At the ML-DD-r2SCANH with spin-orbit coupling level, C13 O4 Si15 [I-4m2, No. 119] shows a lowest direct band-to-band transition energy minus band gap in DD-r2SCANH of 0.248 eV.

According to ML-r2SCAN, Nb1 O4 Tm1 [P-1, No. 2] has a hole polaron binding energy of 307 meV.

At the ML-r2SCAN level, Mg3 O6 W1 [R-3, No. 148] shows a Poisson ratio (ν) of 0.285.

According to ML-r2SCAN, Au3 Pt1 [R-3m, No. 166] has an elastic tensor component C13 of 149 GPa.